Output of a DFT surrogate for materials that may not exist

(0001) rhombohedral LiIn(CO3)2 surface [R-3, No. 148] / ML-r2SCAN / valence band maximum below the vacuum level: 6.3 eV
rhombohedral KNb6Se8 [R-3m, No. 166], neutral K-site vacancy (VK), K-rich chemical potentials / ML-r2SCAN / formation energy E_f: 1.4 eV
amorphous C62Al29Ti9 oxide / ML-r2SCAN (remark: a learned potential made the glass) / low-frequency dielectric constant: 5.8
rhombohedral Sr3ZnRhO6 [R-3c, No. 167] / ML-HSE06 / hole effective mass mh*: 2.5 m_e
(10-11) trigonal Fe2Ni7 surface [P-31m, No. 162] / ML-r2SCAN / WF: 4.5 eV
Ce (001)/ThO2 (111) / ML-r²SCAN+rVV10 with HSE06 band edges / Schottky barrier to the conduction band: 1.4 eV
monoclinic TlBS3 [P21/c, No. 14], substitutional Mn impurity at the S site (MnS) / ML-r²SCAN with HSE06 band edges (remark: further charges may be stable) / (0/−) defect level above the top of the valence band: 1.5 eV
film of a-Al0.9Nb0.1O1.6 on 4H-SiC / ML-r²SCAN with hybrid band edges (remark: a learned potential made the glass; this method failed a lab check) / conduction band offset (insulator relative to the semiconductor): 0.7 eV
Al3Sc (111)/SrMoO4 (001) / ML-r²SCAN+rVV10 with HSE06 band edges / Schottky barrier to the conduction band: 0.6 eV
monoclinic RbBa2CrBr8 [P2/m, No. 10], interstitial Rb (Rb_i) / ML-HSE06 (remark: further charges may be stable) / (+/0) defect level above the top of the valence band: 2.4 eV
triclinic Ag16FeAl7Lu8O32 [P1, No. 1] / ML-r2SCAN / bulk modulus B0: 136 GPa
(10-12) trigonal ordered Zn2Ga0.5Al0.5 surface [P-3m1, No. 164] / ML-r2SCAN / WF: 4.2 eV
orthorhombic HfRh4Zn2 [Cmmm, No. 65], one zinc and one rhodium atom with their lattice sites swapped, charge: 0 / ML-r2SCAN / formation energy of a close antisite pair: 0.6 eV
triclinic SrMgPd2Se4 [P-1, No. 2] / ML-r²SCAN+D4 / average lattice thermal conductivity κL at 300 K without isotope scattering (Boltzmann transport equation, r2SCAN): 1.3 W/mK
YZr4S8 [R-3m], (0001) surface / an ML model of the study of adsorption in HSE06 (starting from r²SCAN's structures) / E_ads(H) from HSE06: -0.2 eV
tetragonal CrCa2Fe [P4/mmm, No. 123] / ML-r2SCAN / modulus of rigidity (G): 20 GPa
amorphous Zn65Te16Si10Ge9 oxide / ML-r²SCAN+rVV10 (remark: a learned potential made the glass) / elastic modulus: 75 GPa
Ga2Sn4Mo3O15 [R-3m], (01-18) surface / ML-r²SCAN+rVV10 / E_surf: 0.8 J m-2
Al0.25Ga0.75As/In0.125Al0.5Ga0.375As on GaAs(001) / ML-HSE06 + SOC (remark: this method failed a lab check) / barrier height for electrons going from the first layer to the second layer: 0.1 eV
NbC4O4F(H2O)2 homobilayer / ML-r²SCAN+rVV10 (remark: this method failed a lab check) / work of adhesion: 0.36 J m-2
Fe3Tl on amorphous Al2O3 / ML-r2SCAN (remark: a learned potential made the glass) / unrelaxed work of separation: 0.4 J m-2
Im-3m Ta(110) on Fd-3m La2Zr2O7(110) / ML-r²SCAN+rVV10 (remark: this method failed a lab check) / interfacial work of separation: 1.3 J m-2
Cr (110)–ML phosphorene interface / ML-r²SCAN+rVV10 with HSE06 band edges (remark: this method failed a lab check) / Schottky barrier to the conduction band: 0.6 eV
YS on InGaAs2(110) / ML-r²SCAN with HSE06 band edges (remark: this method failed a lab check) / Schottky barrier to the conduction band: 0.0 eV